Within ML-r2SCAN, TlGa3As2S2 (space group P-4m2) is found to have a vibrational contribution to the free energy at 298 K of -29 meV/atom. trigonal La6FeGe2S14 (space group P3) was studied in ML-r2SCAN, where its vibrational contribution to the free energy at 298 K equals -15 meV/atom. Within ML-r2SCAN, tetragonal KCa8AcHf3O16 (space group P4/nmm) is found to have a vibrational contribution to the free energy at 298 K of 23 meV/atom. Within ML-r2SCAN+rVV10, triclinic copper(II) hexafluorosilicate (space group P-1) is found to have a vibrational contribution to the free energy at 298 K of 42 meV/atom. Within ML-r2SCAN+rVV10, triclinic ordered Ba0.5Ca0.5Tl4Se7 (space group P1) is found to have a vibrational contribution to the free energy at 298 K of -72 meV/atom. tetragonal ordered BeGeAs1.5P0.5 (space group P4/mmm) was studied in ML-r2SCAN, where its vibrational contribution to the free energy at 298 K equals 16 meV/atom. MgIn3SnP5 (space group C2221) was studied in ML-r2SCAN+rVV10, where its vibrational contribution to the free energy at 298 K equals -7 meV/atom. Within ML-r2SCAN, orthorhombic HfGeTe4 (space group Cmc2_1) is found to have a vibrational contribution to the free energy at 298 K of -53 meV/atom. Within ML-r2SCAN, SrAs2S4 (space group Cc) is found to have a vibrational contribution to the free energy at 298 K of -22 meV/atom. Within ML-r2SCAN, orthorhombic CuPdRh2O6 (space group Cmmm) is found to have a vibrational contribution to the free energy at 298 K of 46 meV/atom. ZnGaAlTe2S2 (space group Ama2) was studied in ML-r2SCAN+rVV10, where its vibrational contribution to the free energy at 298 K equals -19 meV/atom. tetragonal Zr4RhCd (space group P4/mmm) was studied in ML-r2SCAN, where its vibrational contribution to the free energy at 298 K equals -36 meV/atom. Within ML-r2SCAN+rVV10, V2Ni3Te3Mo2Se (space group P3m1) is found to have a vibrational contribution to the free energy at 298 K of -14 meV/atom. Within ML-r2SCAN+rVV10, rhombohedral Rb3Y2Br9 (space group R-3c) is found to have a vibrational contribution to the free energy at 298 K of -79 meV/atom. Within ML-r2SCAN+rVV10, Cs5In2TeCl15 (space group P21/c) is found to have a vibrational contribution to the free energy at 298 K of -53 meV/atom. Within ML-r2SCAN, orthorhombic Ca2Mn2O4Se (space group Pnma) is found to have a vibrational contribution to the free energy at 298 K of 26 meV/atom.